Estimated by a model fitted to DFT

Calculations on the Sb_C-Sc_Si complex in zinc-blende silicon carbide with estimated HSE06 (remark: shallow levels aren't counted) yield a (+1/0) charge transition level below the CBM of 1.73 eV.
Calculations on the F_As-Si_Ga complex in zinc-blende gallium arsenide with ML-predicted HSE06 (remark: shallow levels aren't counted) yield a (-1/-3) charge transition level below the CBM of 0.01 eV.
With ML-estimated HSE06, we obtain for the Fe_Ga-Y_In complex in CuAu-I ordered InGaAs2 (an ordered alloy) (remark: shallow levels aren't counted) a (0/-1) charge transition level below the CBM of 0.25 eV.
Calculations on the N_O-V_N complex in sinoite (disilicon dinitride oxide) with surrogate HSE06 (remark: shallow levels aren't counted) yield a (+2/+1) charge transition level below the CBM of 5.61 eV.
With ML-predicted HSE06, we obtain for the Mg_In-Co_i complex in InGaZnO4 (IGZO) (P2/m) (an ordered alloy) (remark: shallow levels aren't counted) a (+2/+1) charge transition level below the CBM of 2.38 eV.
With estimated HSE06, we obtain for the B_Si-Ga_N complex in β-silicon nitride (remark: shallow levels aren't counted) a (+1/0) charge transition level below the CBM of 3.62 eV.
Calculations on the Be_La-Be_i complex in A-type lanthanum oxide with ML-predicted HSE06 (remark: shallow levels aren't counted) yield a (+3/+1) charge transition level below the CBM of 4.52 eV.
With estimated HSE06, we obtain for Ge on Mo's site next to O on S's site in 2H-MoS2 (P63/mmc) (remark: shallow levels aren't counted) a (0/-1) charge transition level below the CBM of 1.21 eV.
With estimated HSE06, we obtain for Sn on Al's site next to interstitial Li in wurtzite AlN (P63mc) (remark: shallow levels aren't counted) a (+2/0) charge transition level below the CBM of 1.89 eV.
With ML-predicted HSE06, we obtain for the Se_Si-F_i complex in diamond cubic silicon (remark: shallow levels aren't counted) a (+1/0) charge transition level below the CBM of 0.03 eV.
Calculations on the Na_Sn-S_O complex in alpha-tin monoxide with ML-HSE06 (remark: shallow levels aren't counted) yield a (0/-1) charge transition level below the CBM of 0.29 eV.
With ML-predicted HSE06, we obtain for the Ca_Sn-Li_Sn complex in rutile tin dioxide (P4_2/mnm) (remark: shallow levels aren't counted) a (0/-1) charge transition level below the CBM of 1.7 eV.
Calculations on the P_Ge-Sb_Ge complex in hexagonal germanium dioxide with surrogate HSE06 (remark: shallow levels aren't counted) yield a (0/-1) charge transition level below the CBM of 0 eV.
Calculations on the Se_Ge-Sn_Si complex in zinc-blende SiGe (F-43m) (an ordered alloy) with surrogate HSE06 (remark: shallow levels aren't counted) yield a (+1/0) charge transition level below the CBM of 0.39 eV.
With surrogate HSE06, we obtain for the In_Ge-Pd_Ge complex in diamond-cubic germanium (Fd-3m) (remark: shallow levels aren't counted) a (-1/-2) charge transition level below the CBM of 0 eV.
Calculations on Mo on Ga's site next to P on N's site in wurtzite GaN (P63mc) with ML-estimated HSE06 (remark: shallow levels aren't counted) yield a (+2/+1) charge transition level below the CBM of 1.7 eV.